Estimates for ideal, clean interfaces

hexagonal Ta5N6(10-10) on top of orthorhombic HfGe2(010) / surrogate r2SCAN+rVV10 / interface separation energy: 3.8 J/m2
I4/mcm RbN3(100) on P63/mmc GaSe(0001) / surrogate r2SCAN+rVV10 / interface separation energy: 0.25 J/m2
I4/mcm CuAl2(101) on Pnma CaH2(011) / surrogate r2SCAN+rVV10 (remark: this method failed a lab check: work of separation) / interface separation energy: 1.35 J/m2
Pm-3m PrHg(100) on Immm Li2PdO2(001) / surrogate r2SCAN+rVV10 (remark: this method failed a lab check: work of separation) / interface separation energy: 2.57 J/m2
Sc(0001) on TaN-ended Ta2N(−12−11) (ε-Fe2N structure) / surrogate r2SCAN+rVV10 (remark: this method has passed no lab check, and failed one on pairs that react) / work of interfacial separation per unit area: 3.72 J/m2
rhombohedral Ti5Al2C3(0001) on top of cubic Th(111) / surrogate r2SCAN+rVV10 / interface separation energy: 2.93 J/m2
monoclinic NbSe3(001) on top of cubic Ge(110) / surrogate r2SCAN+rVV10 (remark: this method failed a lab check: work of separation) / interface separation energy: 1.08 J/m2
cubic PbSe(110) on top of cubic Bi2Sn2O7(110) / surrogate r2SCAN+rVV10 / interface separation energy: 0.41 J/m2
monoclinic LaVO4(010) on top of tetragonal CdSiAs2(110) / surrogate r2SCAN+rVV10 / interface separation energy: 0.93 J/m2
Im-3m Cr(111) on Fm-3m ZrO2(111) / surrogate r2SCAN+rVV10 (remark: this method failed a lab check: work of separation) / interface separation energy: 1.58 J/m2
cubic Yb(110) on top of GaSe(0001) [P6_3/mmc] / surrogate r2SCAN+rVV10 (remark: this method failed a lab check: work of separation) / interface separation energy: 0.92 J/m2
tetragonal In(110) on top of tetragonal Mo5Si3(100) / surrogate r2SCAN+rVV10 / interface separation energy: 2.78 J/m2
hexagonal Nb2GaC(0001) on top of trigonal Sm2O2S(0001) / surrogate r2SCAN+rVV10 (remark: this method failed a lab check: work of separation) / interface separation energy: 2.56 J/m2
Fm-3m ThN(111) on Pnma BaCu2Se2(100) / surrogate r2SCAN+rVV10 (remark: this method failed a lab check: work of separation) / interface separation energy: 2.43 J/m2
orthorhombic AuSn4(001) on top of hexagonal Tl(10-11) / surrogate r2SCAN+rVV10 / interface separation energy: 0.92 J/m2
I4mm BaSrTi2O6(100) [perovskite (110)] on R3c BiAlO3(11-20) / surrogate r2SCAN+rVV10 / interface separation energy: 3.03 J/m2